Properties predicted by machine learning for materials that may not exist.

Compound, Method, Remark, Electron barrier from the first layer into the second [eV]
"In0.6875Ga0.3125As–GaAs0.0625Sb0.9375 heterointerface, (001) orientation, at the in-plane lattice constant of InP", ML-HSE06+SOC, this method failed a lab check, 0.93
In0.0625Al0.9375N/Al0.3125Ga0.6875N on In0.1875Ga0.8125N(0001), ML-HSE06+SOC, this method failed a lab check, -0.63
"In0.75Ga0.25As0.1875P0.8125–In0.625Al0.375As heterointerface, (110) orientation, at the in-plane lattice constant of InAs0.9375Sb0.0625", ML-HSE06+SOC, this method failed a lab check, 0.18
"Hg0.1875Mg0.8125S–Al0.4375Ga0.5625As heterointerface, (110) orientation, at the in-plane lattice constant of Ge", ML-HSE06+SOC, this method failed a lab check, 0.56